Estimated by a model fitted to DFT

compound & theory & remark & work of separation W$_{sep}$ [J/m2] \\
\hline
P4/nmm InBi(001) on Pm-3m LuPd(110) & surrogate r²SCAN+rVV10 & - & 1.37 \\
cubic CoAl(110) on α-GaF$_{3}$(10$\bar{1}$4) & surrogate r²SCAN+rVV10 & this method failed a lab check: work of separation & 1.54 \\